Surrogate-model predictions for real and hypothetical materials (not calculations).

amorphous Al₀.₈₂W₀.₁₈Ox | ML-r2SCAN with HSE06's shift (remark: a learned potential made the glass; this method failed a lab check) | estimated Tauc gap energy ET: 4.35 eV
amorphous Ge₀.₅₄Te₀.₃₃Se₀.₁₃ | ML-r2SCAN with HSE06's shift (remark: a learned potential made the glass; this method failed a lab check) | estimated Tauc gap energy ET: 0.40 eV
amorphous silicon zirconium boron oxynitride (Si₀.₇Zr₀.₂₁B₀.₀₉O₀.₈₃₉N₀.₇₄₄) | ML-r2SCAN with HSE06's shift (remark: a learned potential made the glass; this method failed a lab check) | estimated Tauc gap energy ET: 3.79 eV
amorphous Y34Al28Hf20Te18 oxide | ML-r2SCAN with HSE06's shift (remark: a learned potential made the glass; this method failed a lab check) | estimated Tauc gap energy ET: 4.36 eV
amorphous Si₀.₆₃Al₀.₃₇Ox | ML-r2SCAN with HSE06's shift (remark: a learned potential made the glass; this method failed a lab check) | estimated Tauc gap energy ET: 6.50 eV
amorphous Al₀.₅₅Hf₀.₂₇Ba₀.₁₈Ox | ML-r2SCAN with HSE06's shift (remark: a learned potential made the glass; this method failed a lab check) | estimated Tauc gap energy ET: 5.73 eV
amorphous Cu80Zr20 oxide | ML-r2SCAN with HSE06's shift (remark: a learned potential made the glass; this method failed a lab check) | estimated Tauc gap energy ET: 3.52 eV
amorphous Zr74Y18Ge8 oxide | ML-r2SCAN with HSE06's shift (remark: a learned potential made the glass; this method failed a lab check) | estimated Tauc gap energy ET: 5.15 eV
amorphous hafnium aluminum oxynitride (Hf₀.₇₉Al₀.₂₁O₀.₈₃₂N₀.₇₀₉) | ML-r2SCAN with HSE06's shift (remark: a learned potential made the glass; this method failed a lab check) | estimated Tauc gap energy ET: 3.44 eV
amorphous Al40Hf29Si23Ti8 oxide | ML-r2SCAN with HSE06's shift (remark: a learned potential made the glass; this method failed a lab check) | estimated Tauc gap energy ET: 4.47 eV
amorphous Al₀.₅₈Zr₀.₂₆Hf₀.₁₆Ox | ML-r2SCAN with HSE06's shift (remark: a learned potential made the glass; this method failed a lab check) | estimated Tauc gap energy ET: 5.51 eV
amorphous hafnium zirconium aluminum silicon oxynitride (Hf₀.₅₃Zr₀.₂₁Al₀.₂Si₀.₀₆O₀.₇₇₈N₀.₇₄₈) | ML-r2SCAN with HSE06's shift (remark: a learned potential made the glass; this method failed a lab check) | estimated Tauc gap energy ET: 3.36 eV